Task: estimate the ML-r2SCAN result for the (10-12) surface of BaMn2As2 [P-3m1].
Answer: surface formation energy 0.7 J/m^2

Q: What does ML-r2SCAN+rVV10 give for RbAgS [Cmcm]?
A: The estimated electronic band gap is 2.4 eV.

Q: What does ML-r2SCAN+rVV10 with HSE06 band edges give for Ni(111) bonded to YOF(0001)?
A: The φBn is 3.1 eV.

Task: estimate the ML-r2SCAN result for Fe62B34C4 glass (remark: a learned potential made the glass).
Answer: ΔE_form 0.0 eV per atom

Task: estimate the ML-r2SCAN+U result for K6Fe3(VO4)4 [I-43d] (remark: without LO-TO splitting).
Answer: highest phonon wavenumber at q = 0 (without LO–TO splitting) 936 cm-1

Q: What does ML-r2SCAN give for LuAlS3 [Imma] (remark: without LO-TO splitting)?
A: The highest phonon wavenumber at q = 0 (without LO–TO splitting) is 454 cm-1.

Q: What does ML-HSE06+SOC give for a MgTe/CdMgTe (Cd fraction 0.6875) heterostructure, coherently strained to (001)-oriented CdTe (remark: this method failed a lab check)?
A: The valence-band edge of the first layer above that of the second layer is -0.5 eV.

Task: estimate the ML-r2SCAN result for AlSi2As [I-42d].
Answer: G 49 GPa

Q: What does ML-r2SCAN give for the (101) surface of OsW2 [Immm]?
A: The surface formation energy is 3.4 J/m^2.

Task: estimate the ML-r2SCAN+rVV10 with HSE06 band edges result for the point defect F_Se in Rb2Se2 [P-62m] (in the growth that favours it most) (remark: further charges may be stable).
Answer: defect formation energy E^f for a mid-gap Fermi level 0.7 eV

Q: What does ML-r2SCAN give for ZnGe2B28 [Pm]?
A: The mh is 0.8 m_0.

Q: What does ML-r2SCAN give for Zr6Ge2Si [P-62m]?
A: The G is 77 GPa.

Task: estimate the ML-PBEsol result for Sc5Cu3Se2S2 [Fmmm].
Answer: B0 96 GPa

Q: What does ML-r2SCAN+rVV10 give for Nb2SeSO [P-3m1]?
A: The estimated electronic band gap is 0.0 eV.

Task: estimate the ML-r2SCAN result for amorphous Si61Ti39 oxynitride with 28% N (remark: a learned potential made the glass).
Answer: estimated energy gap including band tails 2.0 eV

Q: What does ML-r2SCAN give for dilute-limit Ga incorporation in Pd (palladium) [Fm-3m]?
A: The heat of solution ΔH_sol from the pure element is -2.0 eV.